Neural-network predictions for possibly hypothetical materials:

PdScGe in P-62m, no. 189 | ML-r2SCAN, quasi-harmonic to first order | average linear CTE at 300 K (r2SCAN) 12.3 ppm/°C
AlW2ScB4 in P63/mmc, no. 194 | ML-r2SCAN, quasi-harmonic to first order | average linear CTE at 300 K (r2SCAN) 6.1 ppm/°C
Ag2CaSiF8 in P2/m, no. 10 | ML-r2SCAN, quasi-harmonic to first order | average linear CTE at 300 K (r2SCAN) 21.7 ppm/°C
SnSr3Se4 in Cmmm, no. 65 | ML-r2SCAN, quasi-harmonic to first order | average linear CTE at 300 K (r2SCAN) 17.6 ppm/°C
MgAlSi2Ni in C2/m | ML-r2SCAN, quasi-harmonic to first order | average linear CTE at 300 K (r2SCAN) 12.6 ppm/°C
ThCu2Si2 in I4/mmm | ML-r2SCAN, quasi-harmonic to first order | average linear CTE at 300 K (r2SCAN) 11.0 ppm/°C
CoGdN2 in Amm2, no. 38 | ML-r2SCAN, quasi-harmonic to first order | average linear CTE at 300 K (r2SCAN) 7.5 ppm/°C
MoP in P-6m2 | ML-DFT (r2SCAN) | mean linear CTE at 300 K 5.8 ppm/°C
CdLiCsP2O7 in Pmc21, no. 26 | ML-r2SCAN, quasi-harmonic to first order | average linear CTE at 300 K (r2SCAN) 13.7 ppm/°C
Ga2HfO5 in Pbam | ML-r2SCAN, quasi-harmonic to first order | average linear CTE at 300 K (r2SCAN) 6.2 ppm/°C
Sc8ZrC7 in R-3m, no. 166 | ML-DFT (r2SCAN) | mean linear CTE at 300 K 7.2 ppm/°C
Ho3Te4S2 in Fd-3m, no. 227 | ML-r2SCAN, quasi-harmonic to first order | average linear CTE at 300 K (r2SCAN) 14.3 ppm/°C
BiLu3Te2 in Immm | ML-r2SCAN+rVV10, quasi-harmonic to first order | average linear CTE at 300 K (r2SCAN) 13.0 ppm/°C
Sc2Nb17 in P63/mmc | ML-r2SCAN, quasi-harmonic to first order | average linear CTE at 300 K (r2SCAN) 6.8 ppm/°C
Ta3Rh in Pm-3n | ML-r2SCAN, quasi-harmonic to first order | average linear CTE at 300 K (r2SCAN) 5.4 ppm/°C
VSi4 in C2/c, no. 15 | ML-DFT (r2SCAN) | mean linear CTE at 300 K 7.2 ppm/°C
Ga3Ba3SbSi2O14 in P321, no. 150 | ML-DFT (r2SCAN) | mean linear CTE at 300 K 6.4 ppm/°C
AlZr2N in P63/mmc, no. 194 | ML-r2SCAN, quasi-harmonic to first order | average linear CTE at 300 K (r2SCAN) 7.3 ppm/°C
TiZrBa4O8 in P-3, no. 147 | ML-r2SCAN, quasi-harmonic to first order | average linear CTE at 300 K (r2SCAN) 11.6 ppm/°C
BiSn2InCs4 in C2/c, no. 15 | ML-r2SCAN, quasi-harmonic to first order | average linear CTE at 300 K (r2SCAN) 28.1 ppm/°C
Ge8Ti3Sc5Al12 in P6mm, no. 183 | ML-r2SCAN, quasi-harmonic to first order | average linear CTE at 300 K (r2SCAN) 11.5 ppm/°C
Sc2AsPO8 in P-1, no. 2 | ML-r2SCAN, quasi-harmonic to first order | average linear CTE at 300 K (r2SCAN) 6.5 ppm/°C
AcPaO4 in Cmmm | ML-DFT (r2SCAN) | mean linear CTE at 300 K 6.2 ppm/°C
Ru5CrNb6 in Cmmm, no. 65 | ML-r2SCAN, quasi-harmonic to first order | average linear CTE at 300 K (r2SCAN) 6.9 ppm/°C